Approximate values from a learned model for materials that may not exist (not first-principles results)

Zn2PtY3 (space group P-3m1, #164), Zn and Pt on each other's sites, charge: 0 | ML-r2SCAN | energy cost of swapping two nearby atoms: 0.13 eV